A fitted model's guesses (not calculations):

Compound & Symmetry & Functional & Shear modulus [GPa] \\
\hline
Ti$_2$AsTe & P$\bar{6}$m2, no. 187 & ML-r2SCAN & 60 \\
CoRhAl$_2$ & P4/mmm, no. 123 & ML-r2SCAN & 122 \\